{"compound": "R-3c LaAlO3(01-12) on Cmcm ScSi(111)", "method": "ML-r2SCAN+rVV10", "minimum distance across the interface d_min [Å]": 1.9}
{"compound": "tetragonal Bi₂O₂Se (103)/cubic Mg₂Ge (110) interface", "method": "ML-r2SCAN+rVV10", "minimum distance across the interface d_min [Å]": 1.9}